- amorphous W₀.₃₇Y₀.₂₇B₀.₂₁Ca₀.₁₅O₁.₉₈: ML-r2SCAN with HSE06's shift (remark: a learned potential made the glass; this method failed a lab check) estimated Tauc gap energy E_T 4.52 eV
- amorphous Hf₀.₈₇Ti₀.₀₈Sr₀.₀₅O₁.₉₅: ML-r2SCAN with HSE06's shift (remark: a learned potential made the glass; this method failed a lab check) estimated Tauc gap energy E_T 4.52 eV
- amorphous Ge₀.₃₉Ta₀.₃₃W₀.₂₈O₂.₄₄₅: ML-r2SCAN with HSE06's shift (remark: a learned potential made the glass; this method failed a lab check) estimated Tauc gap energy E_T 4.38 eV
- amorphous Sn48Co46N6 oxide: ML-r2SCAN with HSE06's shift (remark: a learned potential made the glass; this method failed a lab check) estimated Tauc gap energy E_T 2.97 eV